Machine-learning estimates, not calculations

V(O)–Na(i) in m-hafnium dioxide was studied in ML-estimated DFT-HSE06 (remark: shallow levels aren't counted), where its acceptor ionization energy (0/-1) equals 5.18 eV.